Estimates for ideal, clean interfaces

According to estimated r²SCAN+rVV10, the tetragonal Zr2Ni(110)/hexagonal Ti(10-10) interface has a work of separation of 3.97 J/m².

At the estimated r²SCAN+rVV10 level, Im-3m W(111) on R-3c LaAlO3(10-11) (remark: this method failed a lab check: work of separation) shows a work of separation of 1.5 J/m².

At the estimated r²SCAN+rVV10 level, P4/mbm Nb3B2(110) on I4/mmm PbF4(001) (remark: this method failed a lab check: work of separation) shows a work of separation of 6.51 J/m².

According to estimated r²SCAN+rVV10, Ag(001)/Y-terminated YB2(0001) (remark: this method has passed no lab check, and failed one on pairs that react) has a work of separation of 2.44 J/m².

At the estimated r²SCAN+rVV10 level, the orthorhombic ScSi(001)/β-Mn-type Mo3Al2C(100) interface shows a work of separation of 3.07 J/m².

At the estimated r²SCAN+rVV10 level, Cmcm TiSi2(021) on R-3m SmSI(0001) (remark: this method failed a lab check: work of separation) shows a work of separation of 0.23 J/m².

According to estimated r²SCAN+rVV10, the tetragonal Nb5Ge3(110)/trigonal SiO2(01-11) interface (remark: this method failed a lab check: work of separation) has a work of separation of 2.52 J/m².

At the estimated r²SCAN+rVV10 level, I4/mcm Ni2B(101) on Pm-3m SmRh(100) shows a work of separation of 4.07 J/m².

According to estimated r²SCAN+rVV10, P21/c MoO2(10-1) on P-3m1 CaCd2Sb2(10-11) (remark: this method failed a lab check: work of separation) has a work of separation of 0.81 J/m².

According to estimated r²SCAN+rVV10, the fcc Ni(111)/cubic KCl(100) interface (remark: this method failed a lab check: work of separation) has a work of separation of 0.39 J/m².

According to estimated r²SCAN+rVV10, the cubic LaRh2(100)/tetragonal ZrSiS(001) interface has a work of separation of 1.88 J/m².

According to estimated r²SCAN+rVV10, the cubic ZrMo2(110)/rhombohedral GaF3(01-12) interface (remark: this method failed a lab check: work of separation) has a work of separation of 2.07 J/m².